monolayer MoSSe (S side down) on Ti3C2Cl2 by ML-r2SCAN+rVV10 → unrelaxed W_sep 0.29 J/m²